Estimates for ideal, clean interfaces

bct indium (101)/tetragonal copper dialuminide (211) junction by estimated r2SCAN+rVV10 → work of separation per unit area 1.45 J m⁻²
P63/mmc V2AlC(0001) on P63/mmc TaS2(0001) by estimated r2SCAN+rVV10 → work of separation per unit area 3.23 J m⁻²
face-centered cubic silver (100)/orthorhombic YGe (111) junction by estimated r2SCAN+rVV10 → work of separation per unit area 1.78 J m⁻²
face-centered cubic lead (100)/monoclinic Hf2Te (100) junction by estimated r2SCAN+rVV10 → work of separation per unit area 1.24 J m⁻²